ML estimates for materials that may not exist.

| Crystal | Space group | System | Theory | c-axis lattice thermal conductivity [W/(m K)] |
|---|---|---|---|---|
| calcium metaantimonate | Pnma | at 300 K | ML-r²SCAN | 8 |
| silver niobium oxide Ag2Nb4O11 | Cc | at 300 K | ML-r²SCAN | 1.4 |
| Hf2VGaMo3S12 | Cmcm | at 300 K | ML-r²SCAN | 6 |
| CoSiF6 | R-3 | at 300 K | ML-r2SCAN+U | 8 |
| silver zinc scandium fluoride AgZnScF6 | P-31c | at 300 K | ML-r²SCAN | 0.9 |
| O2ZnSiAs2S2 | C2/m | at 300 K | ML-r²SCAN | 1.5 |
| samarium magnesium arsenide SmMg3As3 | R-3 | at 300 K | ML-r2SCAN+rVV10 | 4 |
| Ge5B10I4O15F6 | Pmn2_1 | at 300 K | ML-r2SCAN+rVV10 | 1.3 |
| nickel iron vanadium oxide NiFeV4O12 | C2/m | at 300 K | ML-r²SCAN | 2.7 |
| mercury zinc tin phosphide HgZnSn2P4 | I-42m | at 300 K | ML-r2SCAN+rVV10 | 7 |
| CaLuAl3Sn3Te10 | P-1 | at 300 K | ML-r2SCAN+rVV10 | 0.6 |
| Ca5SeTe4 | C2/m | at 300 K | ML-r²SCAN | 6 |
| strontium lithium manganese oxide SrLi3MnO6 | I4_1/a | at 300 K | ML-r²SCAN | 3.2 |
| GTOS | C222_1 | at 300 K | ML-r²SCAN | 3.2 |
| calcium platinum molybdenum oxide Ca2PtMoO6 | Cm | at 300 K | ML-r²SCAN | 5 |
| Cd2Ir2Se4S | P-1 | at 300 K | ML-r2SCAN+rVV10 | 3.5 |